Compound  Space group  Method  Elastic shear modulus [GPa]
Ba₂Pd₅P  I4mm  ML-DFT-r2SCAN  23.7
Sc₃Rh₂Ge₄  C2/m  ML-DFT-r2SCAN  54
SrPdBi₃  Pmn2₁  ML-r2SCAN+rVV10  12.9
BaCaGeO₄  P2₁/m  ML-DFT-r2SCAN  21.5
Ca₂Pd₆As  C2/m  ML-DFT-r2SCAN  32.3
RbCr₃Se₃  P6₃/m  ML-DFT-r2SCAN  14.6
Y₃ScZn₄Ge₄  P6₃/mmc  ML-DFT-r2SCAN  62
SrZnOTe  Cmc21  ML-r2SCAN+rVV10  26.0
Li₂MnSeO₆  R3  ML-r2SCAN+U  81
Fe₂Sc₃CuZn₆  P3̄m1  ML-DFT-PBEsol  42.4
AuSi  Fm3̄m  ML-DFT-r2SCAN  19.9
In₂AlF₅  Cmcm  ML-r2SCAN+rVV10  10.6
TiNb15B16  Cmm2  ML-DFT-r2SCAN  206
CaIrZnSn  Cmc2₁  ML-DFT-r2SCAN  33.7
potassium fluorozirconate (K₂ZrF₆)  C2/c  ML-DFT-r2SCAN  23.4
Pt₂ZnAl  C222₁  ML-r2SCAN+rVV10  70